Throughout this document, values are a machine-learned model's estimates of what the named functional would produce, not calculations or measurements. Some random noise has been added.

Entry for the Ga-on-Si substitution located at the Si(111)/ZrPt$_3$ boundary (remark: an idealized interface): ML-predicted r²SCAN dopant segregation energy (best interface site relative to the semiconductor interior, negative if the interface is preferred) = about -0.9 eV.
ML-predicted r²SCAN puts the segregation energy (minimum dopant energy over interface sites minus its energy within the semiconductor) for Nb$_3$Ga$_2$ on Si(110) with the B_Si substitutional defect at the interface (remark: an idealized interface) at about -0.95 eV.
The table lists the ML-predicted r²SCAN segregation energy per dopant atom for the Pt interstitial placed at the Yb-on-Ge(111) interface (remark: an idealized interface) as -3.00 eV.
Modelling the Cu interstitial at the plane of contact between TiN and Si(111) (remark: an idealized interface) with ML-predicted r²SCAN, one finds that the segregation energy (energy change on moving the dopant from inside the semiconductor to its most stable interface site) is -1.98 eV.
Method: ML-predicted r²SCAN; property: segregation energy per atom (most stable interface position minus a position inside the semiconductor); structure: the VRh (relaxed from COD 1523175)/Ge(001) interface with one As atom in place of a host Ge atom (remark: an idealized interface); value: about -1.13 eV.
The ML-predicted r²SCAN prediction for the segregation energy per dopant atom of As substituting for Si at the interface of Al on Si(111) (remark: an idealized interface) is -0.7 eV.
Density functional theory with ML-predicted r²SCAN puts the segregation energy (negative when the best interface site is more stable than a site inside the semiconductor) for the Pd_i defect at the plane of contact between Nb$_2$Se (relaxed from COD 2106860) and Si(001) (remark: an idealized interface) at -0.8 eV.
Note that the ML-predicted r²SCAN segregation energy (minimum dopant energy over interface sites minus its energy within the semiconductor) for Ru at an interstitial site sitting between the ScNi film and the Si(001) surface (remark: an idealized interface) is -2.36 eV.
With the ML-predicted r²SCAN functional, the segregation energy (negative when the best interface site is more stable than a site inside the semiconductor) for an interface between HfGe and Si(110) containing interstitial Cl (remark: an idealized interface) works out to -1.60 eV.
We report the ML-predicted r²SCAN solute segregation energy (energy with the dopant at its preferred interface site less that with it in the semiconductor) for S at an interstitial site at the interface of Sc$_2$Sb (relaxed from COD 8100587) on SiGe(001) (remark: an idealized interface) as -4.71 eV.
The ML-predicted r²SCAN number for the dopant segregation energy (positive if the dopant prefers the semiconductor interior to every interface site) of an extra Cl atom between lattice sites sitting between the BaSi film and the Ge(111) surface (remark: an idealized interface) is -5.0 eV.
For a single As atom replacing Si at the boundary between SiGe(001) and a film of a-Al$_{0.6}$Hf$_{0.4}$O$_{1.7}$ (remark: an idealized interface; a learned potential made the glass), ML-predicted r²SCAN gives the dopant segregation energy (best interface site relative to the semiconductor interior, negative if the interface is preferred) as -0.4 eV.
Note that the ML-predicted r²SCAN segregation energy (best interface site versus semiconductor bulk, negative values favour pile-up) for interstitial Ta at the interface that Si(110) forms with Yb (fcc) (remark: an idealized interface) is -1.49 eV.
